hexagonal Cu₃NiRh₂Sc₃ (space group P6̄2m, no. 189)
functional: ML-r2SCAN meta-GGA
R at the reflectance dip: 49.9 %

Mg2Ni2Al (space group C2/m)
functional: ML-r2SCAN meta-GGA
R at the reflectance dip: 50.9 %

La4ScInSi2C13 (space group P3)
functional: ML-r2SCAN meta-GGA
R at the reflectance dip: 18.4 %

orthorhombic Au₂Ti (space group Fddd, no. 70)
functional: ML-r2SCAN meta-GGA
R at the reflectance dip: 43.1 %

monoclinic Cu₂IrSc₈ (space group C2/m, no. 12)
functional: ML-r2SCAN meta-GGA
R at the reflectance dip: 42.5 %

Ba2PtZn3Al4 (space group P-4m2)
functional: ML-r2SCAN meta-GGA
R at the reflectance dip: 48.5 %

monoclinic NiPtSr (space group C2/m, no. 12)
functional: ML-r2SCAN+rVV10
R at the reflectance dip: 43.8 %

hexagonal LiSnTm (space group P6₃mc, no. 186)
functional: ML-r2SCAN meta-GGA
R at the reflectance dip: 38.7 %

hexagonal BaCe₂Ga₆ (space group P6/mmm, no. 191)
functional: ML-r2SCAN meta-GGA
R at the reflectance dip: 39.6 %

orthorhombic AlCa₄Si₃ (space group Pmm2, no. 25)
functional: ML-r2SCAN meta-GGA
R at the reflectance dip: 36.8 %

orthorhombic Ga₅La₂Pd₄ (space group Fmmm, no. 69)
functional: ML-r2SCAN meta-GGA
R at the reflectance dip: 44.3 %

orthorhombic PtRu₂Ti (space group Cmcm, no. 63)
functional: ML-r2SCAN meta-GGA
R at the reflectance dip: 60.3 %

tetragonal Bi₄Y₅ (space group I4/m, no. 87)
functional: ML-r2SCAN meta-GGA
R at the reflectance dip: 37.7 %

monoclinic In₂La₄Mg₃Sc₃Sr₄ (space group C2, no. 5)
functional: ML-r2SCAN meta-GGA
R at the reflectance dip: 51.1 %

tetragonal CrV₇ (space group I4/mmm, no. 139)
functional: ML-r2SCAN meta-GGA
R at the reflectance dip: 52.1 %

tetragonal AgGdLaO (space group P4/nmm, no. 129)
functional: ML-r2SCAN meta-GGA
R at the reflectance dip: 31.3 %